Calculated results with some random noise added

- monoclinic hafnia (space group P2₁/c), interstitial fluorine (Fᵢ) diffusion, singly positive: approximate HSE (remark: The r2SCAN search in 96 sites also met a path whose top is at only about 1.8 eV; At the highest saddle the closed shell isn't the lowest electronic state; If the spin changes on the way, to 2 unpaired electrons, the barrier in r2SCAN could be as low as 1.86 eV; If the spin changes on the way, to 2 unpaired electrons, the barrier in HSE06 could be as low as 2.31 eV) migration energy barrier E_m parallel to the (1 0 0) plane 3.18 eV
- alpha-aluminum oxide, nearest-neighbor N_{O}–Zr_{Al} pair: approximate HSE (−1/−2) CTL above the VBM 8.18 eV